1. BaSr2RaTe4 (space group P1), at 300 K: ML-r2SCAN+rVV10 heat-capacity-weighted relative anharmonic linewidth (% of phonon frequency) 1.19